Estimates for ideal, clean interfaces

compound  method  remark  result
cubic VH$_2$(111) grown on hexagonal Ru(10$\bar{1}$1)  ML-r²SCAN+rVV10  -  work of separation per unit area 4.28 J m-2
rhombohedral NiS(11$\bar{2}$0) grown on orthorhombic Ta$_5$B$_6$(111)  ML-r²SCAN+rVV10  -  work of separation per unit area 2.95 J m-2
Os(0001) on a Ti$_5$Si$_3$(10$\bar{1}$0) (Mn5Si3 type) substrate  ML-r²SCAN+rVV10  this method has passed no lab check, and failed one on pairs that react  interface separation energy 5.52 J m-2
R-3 NiTiO3(0001) on F-43m ZnS(111)B  ML-r²SCAN+rVV10  -  work of separation per unit area 1.57 J m-2